Approximate values: calculated results with some random noise added.

Evaluating the diffusion activation energy Q for diffusion of nickel-site ruthenium via nickel vacancies in Ni (nickel) with approximate r2SCAN gives about 2.6 eV.
Using approximate r2SCAN, we find that the solute-vacancy binding energy (positive when binding is favorable) for diffusion of iridium-site magnesium via iridium vacancies in Ir (iridium) is about -0.1 eV.
We consider a Hg<sub>0.375</sub>Mg<sub>0.625</sub>Se<sub>0.0625</sub>Te<sub>0.9375</sub>/CdTe heterostructure, coherently strained to (001)-oriented CdTe, for which the approximate HSE06 + SOC valence band step from CdTe to Hg<sub>0.375</sub>Mg<sub>0.625</sub>Se<sub>0.0625</sub>Te<sub>0.9375</sub> is about -0.14 eV.
Property: metastable double donor level (2+/+) below E<sub>c</sub>; system: a complex of gallium-site silicon and a vacancy on the oxygen sublattice (Si<sub>Ga</sub>–V<sub>O</sub>) in beta-gallium oxide (#12); approximate HSE06 value: 2.0 eV.
